Estimates, from a fitted model

Columns: ML-estimated optical dielectric constant; ML-estimated nanoindentation hardness [gigapascals]
SeI4: 8.1 0.55
P4S3I4Cl8: 4.08 0.73
RbMgMn3F15: 2.41 3.33
Co2CO4: 3.53 4.95
SbRu4P12: 16.4 12.7
Ce0.97Ni0.03Fe4P12 (cerium nickel iron phosphide): 22.2 11.7
ordered Al0.875In0.125P: 7.5 6.7
BaCr2As4O14: 3.35 7.2